In place of calculations or measurements, all entries below give a machine-learned model's estimate of what the named method would yield. Some random noise has been added.

For the pairing energy (neutral defects, positive means attraction) for a pair made of copper in an interstitial position and chlorine in an interstitial position (Cu$_\text{i}$–Cl$_\text{i}$) in Si, the surrogate HSE06 value is -0.1 eV.
For the best-site segregation energy of the Mg_Si substitutional defect at the interface of Nb3Sn (relaxed from COD 1523423) on Si(110) (remark: an idealized interface), surrogate r2SCAN yields -2.6 eV.
At the surrogate r2SCAN level, the relaxed work of separation (cost per unit area of detaching the film, with the impurity on the more favourable face) for Pb(111)/Ti-terminated Ti5Si3(10-11) with a sheet density of 8.2e14 nitrogen atoms per cm² between film and substrate (remark: not checked against measurements) is 0.20 J/m2.
The entry for a layer of Pd(001) on a substrate of rutile-structured TiO2(110) with 2.0 hydrogen atoms per square nanometre sandwiched between them (remark: this method failed a lab check: a work of adhesion's change between two substrates) records the surrogate r²SCAN+rVV10 film-substrate work of separation (including relaxation, with the impurity remaining on the surface where it is more stable) as 1.19 J/m2.
Question: For a substitutional tellurium atom at the Si(110) face beneath a layer of V3Si (remark: an idealized interface), what is the segregation energy (energy change on moving the dopant from inside the semiconductor to its most stable interface site) in surrogate r2SCAN? Answer: -2.0 eV.
The surrogate r²SCAN+rVV10 functional places the work of separation for Cu(111) in contact with Cu2O(111) across an interface containing carbon at 7.5 atoms per nm² (remark: this method failed a lab check: a work of adhesion's change between two substrates) at 1.3 J/m2.
The bulk-to-interface segregation energy obtained with surrogate r2SCAN for bismuth substituting for Si at the interface of Mo on Si(111) (remark: an idealized interface) is -0.4 eV.
For the cobalt interstitial attached to a vacant site bordered by four Mg in substitutional positions in diamond cubic silicon (#227), the surrogate HSE06 interstitial detachment energy (cost of moving the added interstitial far from the cluster, all species neutral) is 2.48 eV.
